Estimates, from a fitted model

compound | ML-estimated characteristic Debye temperature [K]
EuFe2, 248
Ni₂Ag₄AuF₁₁, 226
BaGeN₂, 344
HoFe₂B₂C, 478
Mn1.6226Fe1.0374Rh5B2, 354
Ta0.66Hf0.34, 187
B₀.₈₅Co₀.₁₅ (R3̄m), 958
Li2Se3As3, 223
CsN6, 179
TaCo₂Sn, 326
ZrP₁.₄₈S₀.₅₂ (P4/nmm), 477
SrCoP₀.₇As₀.₃O₄F, 423
HoCu₂P₂, 342
Ru₀.₂₅Pt₀.₇₅Te₂, 204
Lu₂InRh₂, 223
Rh₀.₉₈Ni₀.₁Si (P2₁3), 476
NiSb₃, 239
InTe8NO8, 209
Sm2Si5B6Pt9, 295
CePt₃B₀.₃₃Si₀.₆₇, 229
YCu₂Cr₂Bi₂O₄ (I4/mmm), 249
MgCd₄Te₅ (P3m1), 159
CoCl₃ (R3̄c), 249
NbNiSi, 476
MnSb₀.₁₂Fe₂Sn₀.₈₈, 326
Co₀.₁Pt₀.₉Se₂, 212
Fe₀.₇Sn₁.₃, 310
YCo₂B₂C, 533
DyTl₂Ge₂, 174
Sr11Si10, 318
Ba₄CeO₆, 292
HfSe₄, 186